{"compound": "K3O(CO2)", "space_group": "I4cm", "method": "ML-r2SCAN shifted to the HSE06 gap", "estimated onset above band gap [eV]": 0.246}
{"compound": "Li₂BaAl₄Si₄O₁₆", "space_group": "Iba2", "method": "ML-r2SCAN shifted to the HSE06 gap", "estimated onset above band gap [eV]": 0.789}
{"compound": "Tl2MoO3(SeO3)", "space_group": "Pbcm", "method": "ML-r2SCAN shifted to the HSE06 gap", "estimated onset above band gap [eV]": 0.100}
{"compound": "Na4Rh2(As2O7)F6", "space_group": "P2/c", "method": "ML-r2SCAN+U shifted to the HSE06 gap", "estimated onset above band gap [eV]": 0.148}
{"compound": "PaNiO₄(OH)₂", "space_group": "P1̄", "method": "ML-r2SCAN shifted to the HSE06 gap", "estimated onset above band gap [eV]": 0.147}
{"compound": "Na₂LiVI₆", "space_group": "R3", "method": "ML-r2SCAN+U shifted to the HSE06 gap", "estimated onset above band gap [eV]": 0.084}
{"compound": "C6H4PbO2", "space_group": "P-1", "method": "ML-r2SCAN+rVV10 shifted to the HSE06 gap", "estimated onset above band gap [eV]": 0.151}
{"compound": "C5H6N3I", "space_group": "P-1", "method": "ML-r2SCAN+rVV10 shifted to the HSE06 gap", "estimated onset above band gap [eV]": 0.096}
{"compound": "RaNi₁₃O₁₈", "space_group": "P1", "method": "ML-r2SCAN+U shifted to the HSE06 gap", "estimated onset above band gap [eV]": 0.129}
{"compound": "Zn₃Nb(TaO₄)₄", "space_group": "Pm", "method": "ML-r2SCAN+U shifted to the HSE06 gap", "estimated onset above band gap [eV]": 0.154}
{"compound": "C₅H₆CrClN₄O₆", "space_group": "P1̄", "method": "ML-r2SCAN+rVV10 shifted to the HSE06 gap", "estimated onset above band gap [eV]": 0.068}
{"compound": "Li₂In₄TeP₂Se₃", "space_group": "P4mm", "method": "ML-r2SCAN+rVV10 shifted to the HSE06 gap", "estimated onset above band gap [eV]": 0.152}
{"compound": "Ti2ScO4F", "space_group": "C2/m", "method": "ML-r2SCAN+U shifted to the HSE06 gap", "estimated onset above band gap [eV]": 0.237}
{"compound": "Rb2KNpCl6", "space_group": "I-42d", "method": "ML-r2SCAN+rVV10 shifted to the HSE06 gap", "estimated onset above band gap [eV]": 1.461}
{"compound": "Na₂CuP₂O₇", "space_group": "C2/c", "method": "ML-r2SCAN shifted to the HSE06 gap", "estimated onset above band gap [eV]": 0.026}
{"compound": "La₂MoSe₆S₁₈", "space_group": "P3c1", "method": "ML-r2SCAN+rVV10 shifted to the HSE06 gap", "estimated onset above band gap [eV]": 0.096}
{"compound": "Ge4As2Se7", "space_group": "R-3m", "method": "ML-r2SCAN+rVV10 shifted to the HSE06 gap", "estimated onset above band gap [eV]": 0.122}
{"compound": "La10Tl3In3O24", "space_group": "C2", "method": "ML-r2SCAN shifted to the HSE06 gap", "estimated onset above band gap [eV]": 0.400}
{"compound": "La₄Si₂O₇S₃", "space_group": "Cc", "method": "ML-r2SCAN shifted to the HSE06 gap", "estimated onset above band gap [eV]": 0.096}
{"compound": "SrTiAg₃Bi₂F₂₀", "space_group": "P1", "method": "ML-r2SCAN shifted to the HSE06 gap", "estimated onset above band gap [eV]": 0.040}
{"compound": "NaVO₃", "space_group": "C2/m", "method": "ML-r2SCAN shifted to the HSE06 gap", "estimated onset above band gap [eV]": 0.074}
{"compound": "YMg₂MnH₈", "space_group": "P3̄m1", "method": "ML-r2SCAN shifted to the HSE06 gap + spin-orbit coupling", "estimated onset above band gap [eV]": 0.510}
{"compound": "As₂SnGe₄O₁₂", "space_group": "Cmme", "method": "ML-r2SCAN+U shifted to the HSE06 gap", "estimated onset above band gap [eV]": 0.365}
{"compound": "Sc₃Mn₂InGe₈O₂₄", "space_group": "P2₁2₁2", "method": "ML-r2SCAN+U shifted to the HSE06 gap", "estimated onset above band gap [eV]": 1.368}